Surrogate-model predictions

formula & space group & system & theory & remark & result \\
\hline
GaP & - & manganese diffusing interstitially, q = 0 & estimated DFT (r2SCAN) & - & migration barrier 0.54 eV \\
GaN & - & pair made of magnesium replacing gallium and a vanadium interstitial defect & estimated hybrid DFT (HSE06) & - & binding energy of the complex ((Mg$_{Ga}$-vanadium$_{i}$)$^{0}$ from Mg$_{Ga}^{-1}$ + vanadium$_{i}^{+1}$, positive means attraction) 0.9 eV \\
polar orthorhombic HfO$_2$ & Pca2$_1$ & pair made of indium replacing hafnium and lutetium replacing hafnium & ML-estimated hybrid DFT (HSE06) & shallow levels aren't counted & E(+1/+2) - E$_{VBM}$ 0.36 eV \\
Si & - & pair made of a substitutional aluminum dopant and a substitutional fluorine dopant & estimated hybrid DFT (HSE06) & - & binding energy of the complex (n-type limit, E$_F$ = E$_c$, positive means attraction) 1.31 eV \\
hexagonal BN & - & beryllium diffusing interstitially, q = 0 & ML-estimated DFT (r2SCAN) & - & migration barrier 0.27 eV \\
corundum Al$_2$O$_3$ & - & palladium diffusing interstitially, q = +4 & ML-predicted DFT (r2SCAN) & - & migration barrier 4.3 eV \\
hafnon (HfSiO$_4$) & - & pair made of boron replacing silicon and a nickel interstitial defect & ML-hybrid DFT (HSE06) & shallow levels aren't counted & E$_{CBM}$ - E(+2/+3) 7.06 eV \\
wurtzite AlN & P63mc & Zr on Al's site next to interstitial Cr & ML-hybrid DFT (HSE06) & shallow levels aren't counted & E(-1/0) - E$_{VBM}$ 4.97 eV \\
4H-SiC & - & pair made of platinum replacing carbon and tin replacing silicon & surrogate hybrid DFT (HSE06) & - & binding energy of the complex ((Pt$_{C}$-Sn$_{Si}$)$^{-2}$ from Pt$_{C}^{-2}$ + Sn$_{Si}^{0}$, positive means attraction) 0.21 eV \\
zircon (ZrSiO$_4$) & - & pair made of calcium replacing silicon and tantalum replacing silicon & ML-estimated hybrid DFT (HSE06) & shallow levels aren't counted & E(+1/+2) - E$_{VBM}$ 0.5 eV \\
wurtzite BeO & - & rhenium–vacancy pair moving on the beryllium sublattice, q = 0 & ML-estimated hybrid DFT (HSE06) & - & migration barrier 2.86 eV \\
β-Ga$_2$O$_3$ & - & pair made of a chlorine interstitial defect and a nickel interstitial defect & ML-predicted hybrid DFT (HSE06) & - & binding energy of the complex (neutral defects, positive means attraction) 0.58 eV \\